A fitted model's guesses for possibly hypothetical materials:

ML-r2SCAN+rVV10 shifted to the HSE06 gap predicts that Zn6Ge2B4O9F14 in P-1 has a birefringence at 589 nm of 0.05. ML-r2SCAN shifted to the HSE06 gap gives Lu$_{5}$Y$_{3}$O$_{12}$ in #1 a birefringence at 589 nm of 0.0022. ML-r2SCAN shifted to the HSE06 gap predicts that CaSrSe$_{2}$ in #186 has a birefringence at 589 nm of 0.023. ML-r2SCAN+rVV10 shifted to the HSE06 gap gives Cd$_{3}$Zn$_{3}$K$_{4}$Si$_{2}$As$_{8}$ in #8 a birefringence at 589 nm of 0.4.